Estimates for ideal, clean interfaces

Calculations on TaNi₂ (110) grown on Hf (10-10) with ML-estimated r2SCAN+rVV10 yield an ideal work of separation (W_sep) of 4.2 J m-2. Calculations on PrMg (100) grown on V₆Si₅ (010) with ML-estimated r2SCAN+rVV10 yield an ideal work of separation (W_sep) of 3 J m-2. With ML-estimated r2SCAN+rVV10, we obtain for Sc₂C (0001) grown on Cu₃Al (100) an ideal work of separation (W_sep) of 3.1 J m-2. With ML-estimated r2SCAN+rVV10, we obtain for Al (100) grown on ZrTe₂ (0001) an ideal work of separation (W_sep) of 0.5 J m-2. With ML-estimated r2SCAN+rVV10, we obtain for MnAs (10-10) grown on V₃Sn (100) an ideal work of separation (W_sep) of 2.8 J m-2. With ML-estimated r2SCAN+rVV10, we obtain for PrPt₂ (110) grown on Bi (01-12) an ideal work of separation (W_sep) of 1.7 J m-2. Calculations on Be (0001) grown on Sr₄P₂O (001) with ML-estimated r2SCAN+rVV10 (remark: this method failed a lab check: work of separation) yield an ideal work of separation (W_sep) of 1 J m-2. Calculations on NbSe₂ (0001) grown on Ti₅Al₂C₃ (0001) with ML-estimated r2SCAN+rVV10 yield an ideal work of separation (W_sep) of 3.2 J m-2. With ML-estimated r2SCAN+rVV10, we obtain for Ni (100) grown on TiO₂ (100) (P4₂/mnm) (remark: this method failed a lab check: work of separation) an ideal work of separation (W_sep) of 1.4 J m-2. With ML-estimated r2SCAN+rVV10, we obtain for Cu(001) on TiO2(100) (rutile structure) (remark: this method failed a lab check: a work of adhesion's change between two substrates) a separation work of 0.9 J m-2. With ML-estimated r2SCAN+rVV10, we obtain for Pm-3m HoHg(110) on Pm-3m TlCl(110) (remark: this method failed a lab check: work of separation) an ideal work of separation (W_sep) of 1.4 J m-2. With ML-estimated r2SCAN+rVV10, we obtain for I-42d CuGaSe2(110) on Pnma BaCeO3(001) an ideal work of separation (W_sep) of 0.7 J m-2.